Cu20Fe2O13 (R-3m); ML-r2SCAN+U; predicted band-gap energy 1.02 eV
(0001)-oriented RhWCo6 surface (P-6m2); an ML model of the study of adsorption in HSE06+D4 (starting from r2SCAN's structures); energy of adsorption of hydrogen from D4-corrected HSE06 -0.95 eV
KTl4Nb3O14 (R-3m); ML-r²SCAN; ΔHf -1.90 eV per atom
Im-3 IrP3(100) on Fm-3m CaS(100); ML-r2SCAN+rVV10 (remark: this method failed a lab check); work of interfacial separation 0.60 J/m2
(01-12)-oriented SrZr2ON2 surface (P-3m1); ML-r²SCAN; WF 1.99 eV
glassy As8Ge33Sb14Se45; ML-r2SCAN+rVV10 (remark: a learned potential made the glass); tensile modulus 27.4 GPa
CuRh2Se4 (C2/m); ML-r²SCAN; ΔHf -0.38 eV per atom
hafnium (P6_3/mmc), dilute As solute; ML-r²SCAN; impurity solution energy relative to its pure element -0.75 eV
BaCa16Mg3Au8O32 (P-3); ML-r²SCAN; static εr 14.2
InP(001) with a PdCu3 overlayer; ML-r²SCAN; specific interface energy γi 0.52 J/m2
Al0.0625In0.9375P/In0.375Al0.125Ga0.5As heterojunction, (001) orientation, at the in-plane lattice constant of GaSb; ML-HSE06 + SOC (remark: this method failed a lab check); ΔEc (In0.375Al0.125Ga0.5As relative to In0.9375Al0.0625P) -0.29 eV
Zn0.25Mg0.75S0.4375Te0.5625/Ga0.5625In0.4375As heterojunction, (110) orientation, at the in-plane lattice constant of GaSb; ML-HSE06 + SOC (remark: this method failed a lab check); ΔEv (Zn0.25Mg0.75S0.4375Te0.5625 relative to In0.4375Ga0.5625As) -0.97 eV
Fe2NiMnO6 (P2_1/c); ML-r2SCAN+U; ΔHf -1.63 eV per atom
Al6Br7 (C2/m); ML-r2SCAN+rVV10; compression modulus 15.7 GPa
(20-1)-oriented Tl2BiY5Te10 surface (C2/m); ML-r²SCAN; E_surf 0.21 J/m2
amorphous SiO2/HfO2 interface modified by an oxide layer of 50 at.% Mg and 50 at.% Nd on a cation basis; ML-r²SCAN (remark: a learned potential made the glass; this method failed a lab check; the HfO2 is largely crystalline); threshold-voltage change (ΔVTH) -0.476 V
SrZn7O8 (P3m1); ML-r²SCAN; ΔHf -1.75 eV per atom
ZrO2–MoBa interface, with 2 O/nm² at the interface; ML-r²SCAN (remark: a learned potential made the glass; this method failed a lab check); effective workfunction Φ_eff 3.48 eV
La3SnO (C2/m); ML-r2SCAN+rVV10; predicted band-gap energy 0.00 eV
CsSrNbCl8 (C2); ML-r2SCAN+rVV10; ΔHf -2.09 eV per atom
(102)-oriented HgZn3Te4 surface (I-42m); an ML model of the study of adsorption in HSE06 (starting from r2SCAN+rVV10's structures); HSE06-calculated oxygen adsorption energy ΔE_O 2.05 eV
glassy Si0.52Al0.25Y0.16Ti0.07O1.795; ML-r2SCAN with HSE06's shift (remark: a learned potential made the glass; this method failed a lab check); predicted Tauc gap 4.69 eV
monolayer MoSe2 on HfN(100); ML-r2SCAN+rVV10; work per unit area to rigidly separate the interface 1.35 J/m2
BaCu2O2 (I4_1/amd), N_O center; ML-r2SCAN with HSE06 band edges (remark: further charges may be stable); (1-/0) acceptor level above the valence band 1.36 eV